Machine-learning estimates, not calculations

HfO2 (Pca21), S on O's site next to interstitial F; ML-estimated HSE; binding energy (positive means attraction) for S<sub>O</sub> (q = +4) + F<sub>i</sub> (q = -1) -> (S<sub>O</sub>-F<sub>i</sub>) (q = +3): 2.02 eV
4H-SiC, molybdenum at the silicon position neighboring tellurium at the silicon position; ML-HSE; binding energy (positive means attraction) for Mo<sub>Si</sub> (q = -1) + Te<sub>Si</sub> (q = 0) -> (Mo<sub>Si</sub>-Te<sub>Si</sub>) (q = -1): 0.59 eV
α-Al2O3 (R-3c), C on Al's site next to In on Al's site; estimated HSE (remark: shallow levels aren't counted); (4−/3−) defect level above the top of the valence band: 6.51 eV